Calculated results with some random noise added

## polar orthorhombic HfO2 (space group Pca21, #29), carbon–vacancy defect pair (CO–VO)
approximate hybrid DFT (HSE06) results
remark: the host may rearrange around C_O–v_O(+8); C_O–v_O(+8) may not be converged; the host may rearrange around C_O(+6); C_O(+6) may not be converged
binding energy (positive if they attract) (Fermi level at the host's own trapped hole's level): -2.66 eV

## rhombohedral perovskite LaAlO3, nitrogen–vacancy defect pair (NO–VLa)
approximate hybrid DFT (HSE06) results
binding energy (positive if they attract) (N_O(+3) + v_La(-2) → N_O–v_La(+1)): 3.5 eV

## theta-Al2O3 (space group C2/m, #12), fluorine–vacancy defect pair (FO–VAl)
approximate hybrid DFT (HSE06) results
binding energy (positive if they attract) (F_O(+1) + v_Al(0) → F_O–v_Al(+1)): 1.12 eV

## diamond-cubic Ge (space group Fd-3m, #227), phosphorus–tin defect pair (PGe–SnGe)
approximate hybrid DFT (HSE06) results
binding energy (positive if they attract) (P_Ge(+1) + Sn_Ge(0) → P_Ge–Sn_Ge(+1)): 0.42 eV

## cubic BAs, carbon–vacancy defect pair (CAs–VAs)
approximate hybrid DFT (HSE06) results
remark: C_As–v_As(0) can rearrange into a lower defect; v_As(+1) can rearrange into a lower defect
binding energy (positive if they attract) (C_As(-1) + v_As(+1) → C_As–v_As(0)): 0.93 eV

## rutile SnO2, fluorine–zinc defect pair (FO–ZnSn)
approximate hybrid DFT (HSE06) results
binding energy (positive if they attract) (F_O(+1) + Zn_Sn(0) → F_O–Zn_Sn(+1)): 0.85 eV

## Cu2O (space group Pn-3m), Mg on Cu's site next to Zn on Cu's site
approximate hybrid DFT (HSE06) results
remark: the host may rearrange around Mg_Cu–Zn_Cu(0)
binding energy (positive if they attract) (between neutral defects): 1.02 eV

## zinc-blende GaAs, nitrogen–tin defect pair (NAs–SnGa)
approximate hybrid DFT (HSE06) results
binding energy (positive if they attract) (N_As(0) + Sn_Ga(+1) → N_As–Sn_Ga(+1)): -0.24 eV